Estimates for ideal, clean interfaces

formula  theory  remark  work of separation [J/m²]
cubic Sr3BiN(110)/cubic SrN2O6(110) junction  ML-estimated r2SCAN+rVV10  -  0.87
cubic CaF2(111)/monoclinic PbTi3O7(001) junction  ML-estimated r2SCAN+rVV10  -  1.13
P4/mmm NbIr(110) on Pca21 CoAsS(010)  ML-estimated r2SCAN+rVV10  this method failed a lab check: work of separation  3.37
rhombohedral KErTe2(0001)/trigonal MgBr2(0001) junction  ML-estimated r2SCAN+rVV10  -  0.18
orthorhombic BaH2(001)/tetragonal Pr2O2Te(101) junction  ML-estimated r2SCAN+rVV10  -  0.96
Pm-3m VRh3(100) on Pnma SrCO3(101)  ML-estimated r2SCAN+rVV10  this method failed a lab check: work of separation  0.98
hexagonal CdBr2(0001)/orthorhombic Ca3SiO(110) junction  ML-estimated r2SCAN+rVV10  -  0.42
tetragonal NbAs(001)/rhombohedral PtCoO2(01-12) junction  ML-estimated r2SCAN+rVV10  -  4.03
Pm-3m VIr3(100) on P4/mmm MnGa(001)  ML-estimated r2SCAN+rVV10  -  5.97
Pm-3m FeNi3(100) on I-42d MgGeP2(001)  ML-estimated r2SCAN+rVV10  this method failed a lab check: work of separation  3.3
Fm-3m ZrO2(111) on R-3m AgScO2(0001)  ML-estimated r2SCAN+rVV10  -  0.95
hexagonal NbN(10-10)/tetragonal HfO2(001) junction  ML-estimated r2SCAN+rVV10  this method failed a lab check: work of separation  0.8
Cmcm Pd3S(001) on C2/m AlNbO4(110)  ML-estimated r2SCAN+rVV10  this method failed a lab check: work of separation  1.12
cubic FeS2(100)/tetragonal AlGaAs2(112) [zincblende (110)] junction  ML-estimated r2SCAN+rVV10  -  0.86
cubic Ag(110)/tetragonal CuAl2(211) junction  ML-estimated r2SCAN+rVV10  -  2.19
orthorhombic NiGe(001)/trigonal GeO2(10-11) junction  ML-estimated r2SCAN+rVV10  this method failed a lab check: work of separation  1.54